Values estimated by a neural network for known or invented materials (not first-principles results).

* CuInS4Si (I-4): ML-DFT (r2SCAN) maximum g33 over all directions 58 mV m/N